Predictions of a model fitted to DFT for possibly hypothetical materials:

At the ML-DFT-r2SCAN level, a Sc$_3$Tl gate on amorphous SiO$_2$ (remark: a learned potential made the glass; this method failed a lab check) shows an effective work function of 3.50 eV.
At the ML-DFT-r2SCAN level, a Ba$_3$Pt gate on amorphous SiO$_2$ (remark: a learned potential made the glass; this method failed a lab check) shows an effective work function of 2.79 eV.
At the ML-DFT-r2SCAN level, a CrSi gate on amorphous Al$_2$O$_3$ (remark: a learned potential made the glass; this method failed a lab check) shows an effective work function of 4.25 eV.
According to ML-DFT-r2SCAN, an Au$_3$Hf gate on amorphous Al$_2$O$_3$ (remark: a learned potential made the glass; this method failed a lab check) has an effective work function of 4.31 eV.
At the ML-DFT-r2SCAN level, a Cu$_3$Al gate on amorphous ZrO$_2$ (remark: a learned potential made the glass; this method failed a lab check) shows an effective work function of 3.96 eV.
At the ML-DFT-r2SCAN level, crystalline Mo3AlC4 on amorphous Al2O3 (remark: a learned potential made the glass; this method failed a lab check) shows an effective work function of 3.92 eV.
According to ML-DFT-r2SCAN, a crystalline Rh$_3$Pt gate on amorphous HfO$_2$, with 2 O/nm² at the interface (remark: a learned potential made the glass; this method failed a lab check) has an effective work function of 5.35 eV.
At the ML-DFT-r2SCAN level, a crystalline NbRu gate on amorphous HfO$_2$, with 4.5 O/nm² at the interface (remark: a learned potential made the glass; this method failed a lab check) shows an effective work function of 4.37 eV.
At the ML-DFT-r2SCAN level, HfTl on amorphous HfO2 (remark: a learned potential made the glass; this method failed a lab check) shows an effective work function of 3.60 eV.
At the ML-DFT-r2SCAN level, Hf3V on amorphous Al2O3 with 2 O/nm² between them (remark: a learned potential made the glass; this method failed a lab check) shows an effective work function of 3.62 eV.
According to ML-DFT-r2SCAN, CuPt on amorphous ZrO2 (remark: a learned potential made the glass; this method failed a lab check) has an effective work function of 4.75 eV.
At the ML-DFT-r2SCAN level, a largely disordered Tl$_3$Ni gate on amorphous Al$_2$O$_3$, with 4.5 O/nm² at the interface (remark: a learned potential made the glass; this method failed a lab check) shows an effective work function of 4.75 eV.